Estimated by a model fitted to DFT

monoclinic HfO2, migration of the iron interstitial, singly positive; ML-estimated DFT (r2SCAN); migration barrier 2.83 eV
CuAu-I ordered InGaAs2, lanthanum on the gallium site adjacent to tungsten on the indium site (La_{Ga}–W_{In}), an ordered alloy; ML-predicted hybrid DFT (HSE06); association energy (> 0 is attractive) for La_{Ga}⁰ + W_{In}⁺ ⇌ (La_{Ga}–W_{In})⁺ 0.21 eV
alpha-Al2O3 [R-3c], Y on Al's site next to interstitial H; ML-hybrid DFT (HSE06); association energy (> 0 is attractive) for E_F at the CBM 0.45 eV
β-SiC, fluorine on the silicon site adjacent to phosphorus on the silicon site (F_{Si}–P_{Si}); surrogate hybrid DFT (HSE06) (remark: shallow levels aren't counted); (3+/2+) CTL above the VBM 0.05 eV
BN [F-43m], Mg on B's site next to Mo on B's site; surrogate hybrid DFT (HSE06); association energy (> 0 is attractive) for Mg_{B}⁻ + Mo_{B}⁻ ⇌ (Mg_{B}–Mo_{B})²⁻ -0.09 eV
ZnTe, migration of the titanium interstitial, net charge +4; ML-estimated DFT (r2SCAN); migration barrier 1.52 eV
quartz (SiO2) [P3221, #154], hafnium on the silicon site adjacent to sulfur on the oxygen site (Hf_{Si}–S_{O}); estimated hybrid DFT (HSE06); association energy (> 0 is attractive) for Hf_{Si}⁰ + S_{O}²⁺ ⇌ (Hf_{Si}–S_{O})²⁺ 1.87 eV
AlN, boron on the aluminum site adjacent to indium on the aluminum site (B_{Al}–In_{Al}); ML-estimated hybrid DFT (HSE06) (remark: shallow levels aren't counted); (+/0) CTL above the VBM 0.64 eV